Estimates, from a fitted model

# ML-estimated formation enthalpy [eV per atom]
GdGa$_{6}$: -0.35
ScAu$_{3}$: -0.63
P4/mmm CoMoPt2: -0.19
P63/mmc Sr3O: -1.40
BaAlPO: -2.13
NiI0.5F1.5: -1.70
HfS$_{2}$Cl$_{12}$: -0.87
Au$_{5}$Ba$_{24}$: -0.28
Hf$_{2}$Co: -0.35
MgS2: -1.17
ScNiSi$_{4}$: -0.51
Ga$_{2}$(CO$_{2}$)$_{3}$: -1.45
Zr$_{2}$Fe$_{3}$Si: -0.55
Ga$_{3}$Cr$_{5}$F$_{19}$: -2.84
trimercury dinitride (Hg$_{3}$N$_{2}$): 0.44
Cl$_{6}$H$_{8}$N$_{2}$Se: -0.41